SiLa4 in I4/mmm by ML-r2SCAN → Drude plasma energy ħΩ_p 3.1 eV
tetragonal In(110)/cubic NiSi2(110) by ML-r2SCAN+rVV10 (remark: this method failed a lab check) → work of separation per unit area 1.4 J/m²